# Learned estimates of DFT results for real and hypothetical materials

We ran ML-r²SCAN on Ca2Cu2Si7Ge2Ru (P-1, No. 2) and found that its crystal binding energy relative to isolated atoms is 4.47 eV/atom.